Approximate values: calculated results with some random noise added.

What does approximate PBE0 give for the pair binding energy (positive if bound) for In_Ga^0 + N_O^-1 ⇌ (In_Ga–N_O)^-1 of the N–In complex (N_O–In_Ga) in monoclinic Ga2O3? 0.3 eV.
The short answer is that the approximate HSE06 pair binding energy (positive if bound) for Fermi level at the host's own trapped hole's level for Ge on In's site next to Zn on In's site in bixbyite In2O3 (Ia-3) (remark: the host may rearrange around Zn_In(+1)) is -0.83 eV.
If you need the pair binding energy (positive if bound) for Zr_Hf^0 + H_i^+1 ⇌ (Zr_Hf–H_i)^+1 for Zr on Hf's site next to interstitial H in HfO2 (Pca21), approximate HSE06 gives about 0.6 eV.
Within the approximate HSE06 approximation, the pair binding energy (positive if bound) for Fermi energy at the valence band edge for the Sn–C complex (Sn_Ge–C_Si) in zinc blende SiGe (#216, compositionally ordered alloy) (remark: C_Si–Sn_Ge(0) can rearrange into a lower defect; C_Si(0) can rearrange into a lower defect; Sn_Ge(0) can rearrange into a lower defect) takes the value about 0.70 eV.
If approximate r²SCAN is used for the vacancy–C complex (V_N–C_Ga) in α-GaN (remark: C_Ga–v_N can rearrange into a lower defect), the resulting pair binding energy (positive if bound) for C_Ga^+1 + V_N^-1 ⇌ (C_Ga–V_N)^0 is 1.43 eV.
If approximate HSE06 is used for the H–Mo complex (H_i–Mo_W) in 2H-WSe2, the resulting pair binding energy (positive if bound) for Mo_W^0 + H_i^+1 ⇌ (Mo_W–H_i)^+1 is about 0.1 eV.
For the pair binding energy (positive if bound) for Fermi energy at the valence band edge of the Si–Li complex (Si_Ga–Li_Ga) in hexagonal GaN, approximate HSE06 yields 0.19 eV.
In approximate HSE06, the pair binding energy (positive if bound) for Ga_Si^-1 + H_i^-1 ⇌ (Ga_Si–H_i)^-2 associated with Ga on Si's site next to interstitial H in 4H-SiC (P63mc) is about -0.17 eV.
The approximate HSE06 prediction for the pair binding energy (positive if bound) for Fermi energy at the valence band edge of C on N's site next to interstitial H in β-Si3N4 (P63/m) is -0.62 eV.
For the Y–Sr complex (Y_Hf–Sr_Hf) in orthorhombic HfO2 (hafnium oxide) (#29), approximate HSE06 gives the pair binding energy (positive if bound) for Sr_Hf^0 + Y_Hf^-1 ⇌ (Sr_Hf–Y_Hf)^-1 as about 0.72 eV.
The approximate r²SCAN result for the pair binding energy (positive if bound) for Ga_Si^0 + Ga_Si^0 ⇌ (Ga_Si–Ga_Si)^0 of the Ga–Ga complex (Ga_Si–Ga_Si) in quartz (SiO2) (#154) is about 0.52 eV.
As for the F–F complex (F_O–F_O) in cubic Y2O3, the pair binding energy (positive if bound) for F_O^-1 + F_O^-1 ⇌ (F_O–F_O)^-2 with approximate r²SCAN comes out at -0.3 eV.
In the approximate r²SCAN description of the vacancy–W complex (V_In–W_In) in monoclinic InGaZnO4 (indium gallium zinc oxide) (#10, compositionally ordered alloy) (remark: W_In(+3) may not be converged), the pair binding energy (positive if bound) for W_In^+3 + V_In^-1 ⇌ (W_In–V_In)^+2 is about 2.22 eV.
Method: approximate PBE0; property: pair binding energy (positive if bound) for Mg_Al^-1 + Mg_Al^-1 ⇌ (Mg_Al–Mg_Al)^-2; structure: Mg on Al's site next to Mg on Al's site in rhombohedral LaAlO3 (R-3c); value: 0.07 eV.
Estimated pair binding energy (positive if bound) for Al_Si^-1 + O_C^+2 ⇌ (Al_Si–O_C)^+1 for Al on Si's site next to O on C's site in 4H-SiC (P63mc) (approximate r²SCAN): about 1.60 eV.
As for the Ga–Be complex (Ga_Si–Be_Si) in 4H-SiC, the pair binding energy (positive if bound) for Be_Si^-2 + Ga_Si^-1 ⇌ (Be_Si–Ga_Si)^-3 with approximate r²SCAN comes out at -0.8 eV.
In approximate PBE0, the pair binding energy (positive if bound) for Al_Si^-1 + Si_N^+1 ⇌ (Al_Si–Si_N)^0 associated with the Si–Al complex (Si_N–Al_Si) in beta-Si3N4 is about -0.10 eV.
Based on approximate HSE06, the pair binding energy (positive if bound) for Si_Al^+1 + H_i^-1 ⇌ (Si_Al–H_i)^0 for the H–Si complex (H_i–Si_Al) in B3 AlAs is estimated at about 0.71 eV.
